Surrogate-model predictions

| formula | space group | case | method | remark | result |
|---|---|---|---|---|---|
| rutile germanium oxide | P4₂/mnm | Ga at the Ge position paired with Sn at the Ge position | estimated DFT-HSE06 | - | pair binding energy (isolated defects minus complex) for neutral defects 0.02 eV |
| hexagonal gallium(III) nitride | - | vacancy on the N sublattice paired with a Ga self-interstitial | ML-DFT-HSE06 | - | pair binding energy (isolated defects minus complex) for (V_{N}–Gaᵢ) (q = +2) formed from V_{N} (q = +1) + Gaᵢ (q = +1) 2.1 eV |
| wurtzite zinc(II) oxide | P6₃mc | P at the O position paired with Ta at the Zn position | surrogate DFT-HSE06 | - | pair binding energy (isolated defects minus complex) for neutral defects 2.22 eV |
| rutile (titania) | - | Si at the O position paired with a vacancy on the O sublattice | estimated DFT-HSE06 | - | pair binding energy (isolated defects minus complex) for (Si_{O}–V_{O}) (q = 0) formed from Si_{O} (q = -1) + V_{O} (q = +1) 0.41 eV |
| monoclinic HfO2 | P21/c | Li on Hf's site next to Lu on Hf's site | estimated DFT-HSE06 | - | pair binding energy (isolated defects minus complex) for (Li_{Hf}–Lu_{Hf}) (q = -1) formed from Li_{Hf} (q = 0) + Lu_{Hf} (q = -1) 0.51 eV |
| diamond-cubic germanium | Fd-3m | Sb substitutional paired with a Cr interstitial | ML-DFT-HSE06 | shallow levels aren't counted | trap level E_t − E_v (2+/1+) 0.38 eV |
| diamond-cubic silicon | Fd-3m | Ni diffusing interstitially, doubly positive | ML-predicted DFT-r2SCAN | - | migration barrier 0.59 eV |
| hafnon (hafnium orthosilicate) | - | B at the Si position paired with S at the O position | surrogate DFT-HSE06 | - | pair binding energy (isolated defects minus complex) for (B_{Si}–S_{O}) (q = +1) formed from B_{Si} (q = -1) + S_{O} (q = +2) 2.86 eV |
| C (carbon) | Fd-3m | Ag substitutional paired with an As substitutional | surrogate DFT-HSE06 | shallow levels aren't counted | trap depth E_c − E_t (0/1−) 2.49 eV |
| monoclinic zirconium oxide | P2₁/c | W diffusing interstitially, net charge 0 | ML-predicted DFT-r2SCAN | - | migration barrier 2.74 eV |
| 3C-silicon carbide | F-43m | vacancy on the Si sublattice paired with a F interstitial | ML-DFT-HSE06 | - | pair binding energy (isolated defects minus complex) for (V_{Si}–Fᵢ) (q = +1) formed from V_{Si} (q = 0) + Fᵢ (q = +1) 3.2 eV |
| cubic yttrium(III) oxide | Ia-3 | C at the O position paired with N at the O position | ML-predicted DFT-HSE06 | shallow levels aren't counted | trap level E_t − E_v (3+/1+) 3.21 eV |